ML-HSE06, on the structure from r2SCAN+U predicts that orthorhombic Ta4CaCuO12 in Amm2 has an optical dielectric constant of 4.7.
ML-r2SCAN predicts that tetragonal TiScKO4 in P4122 has a r2SCAN-calculated ε_inf of 4.0.
ML-r2SCAN predicts that orthorhombic MoMgCa2N4 in Pmn21 has an optical dielectric constant of 5.0.
ML-r2SCAN predicts that rhombohedral Ta3HgCaRb3O14 in R-3m has a r2SCAN-calculated ε_inf of 4.3.